These calculated values have been blurred a little, so none is exact.

The approximate r2SCAN (Ansatz, on a learned potential's structure, mesh ang: 32) result for the E_seg per defect of the O-decorated Σ11(113) Cu GB (interstitial positions 1 and 2 occupied, 2-fold cell) is -0.6 eV.
Next is Ti_i migration in GaN (P6_3mc, wurtzite, q=+2, unpaired electrons: 2) (remark: If the spin changes on the way, to 0 unpaired electrons, the barrier in r2SCAN could be as low as 1.26 eV; If the spin changes on the way, to 0 unpaired electrons, the barrier in HSE06 could be as low as 1.52 eV), where approximate hybrid DFT (HSE06) puts the barrier to migration along the (0 0 1) plane at about 2.16 eV.
The predicted binding energy (EF at the CBM, positive = bound) for the F-vacancy pair (FO–VO) in monoclinic HfO2 (P2_1/c), using approximate hybrid DFT (HSE06), is 0.52 eV.
The short answer is that the approximate hybrid DFT (HSE06) binding energy (neutral defects, positive = bound) for the Y-H pair (Y_Ge–H_i) in α-quartz GeO2 (remark: Y_Ge can rearrange into a lower defect) is about 4.7 eV.
The approximate DFT (r2SCAN) functional places the E(solute in Ge) − E(solute in Si0.25Ge0.75) for C substituting for Ge or Si at the interface of Ge grown on Si0.25Ge0.75(001) (1.59×10¹⁴ cm⁻²) (remark: the alloy is an ordered stand-in) at 0.16 eV.
In the approximate DFT (r2SCAN) description of the Sb-Sb pair (SbGe–SbGe) in alpha-Ge, the minimum computed energy of the pair at 5.68 Å relative to the pair at its shortest separation (total charge +2) is about -0.14 eV.
Within approximate hybrid DFT (HSE06), the binding energy (neutral defects, positive = bound) for the Be-Si pair (BeAl–SiAl) in zincblende AlAs comes to 2.03 eV.
The table lists the approximate r2SCAN+rVV10 work of separation (WoS) for the Y2MoO6(010) (C2/c)/GaN(110) (F-43m) interface as about 1.53 J/m².
The approximate hybrid DFT (HSE06) metastable (-1/0) thermodynamic transition level below the conduction band edge for the Ge-H pair (Ge_Si–H_i) in 4H-SiC is 2.10 eV.
If you need the barrier to migration along the (0 0 1) plane for diffusion of Be-site Ti via Be vacancies in BeO (P6_3mc, wurtzite, q=0), approximate DFT (r2SCAN) gives 2.33 eV.
The value we adopt for the approximate hybrid DFT (HSE06) energy with respect to the main interfacial site when replacing gallium in the first atomic layer of Al0.5Ga0.5As of Mg substituting for Al or Ga at the Al0.5Ga0.5As/GaAs(001) interface (1.56×10¹⁴ cm⁻²) is about -0.05 eV.
In the case of the N-O pair (NC–OC) in zincblende SiC, the binding energy (neutral defects, positive = bound) from approximate hybrid DFT (HSE06) is -0.45 eV.
The approximate hybrid DFT (HSE06) ΔE_seg (InP bulk → interface) for Cd substituting for Ga or In at the In0.5Ga0.5As/InP(001) interface (1.43×10¹⁴ cm⁻²) is -0.2 eV.
If approximate DFT (r2SCAN) is used for the F-vacancy pair (FO–VY) in C-type Y2O3, the resulting metastable (-1/0) thermodynamic transition level above the valence band edge is about 0.73 eV.
According to approximate hybrid DFT (HSE06), the binding energy (EF at midgap, positive = bound) for the Al-Li pair (AlGa–LiGa) in β-Ga2O3 equals 0.14 eV.
The approximate r2SCAN+rVV10 with HSE06 band edges number for the conduction-band edge of the film above that of the substrate of P21/m PbTi3O7(100) on F-43m ScPdSb(110) is about 0.27 eV.
The highest solute-jump saddle-point energy Esp for diffusion of O-site C via O vacancies in TiO2 (P4_2/mnm, rutile, q=0) (remark: The test that the top is a first-order saddle didn't settle), according to approximate DFT (r2SCAN), is about 1.23 eV.
Applied to the Sc-O pair (Sc_Si–O_i) in 4H-SiC, approximate hybrid DFT (HSE06) gives the metastable (-3/-2) thermodynamic transition level above the valence band edge as 2.2 eV.
